Estimates for ideal, clean interfaces

crystal; theory; remark; interface separation energy [J m⁻²]
tetragonal Cr5B3 (112)/orthorhombic CuSbS2 (001) interface; surrogate r2SCAN+rVV10; this method failed a lab check: work of separation; 3.16
Fm-3m TiC(100) on P-3m1 ZrTe2(0001); surrogate r2SCAN+rVV10; -; 0.43
Fm-3m HoTe(100) on F-43m GaP(100); surrogate r2SCAN+rVV10; this method failed a lab check: work of separation; 1.18
rhombohedral Sb2Te2Se (0001)/cubic NaBr (100) interface; surrogate r2SCAN+rVV10; -; 0.21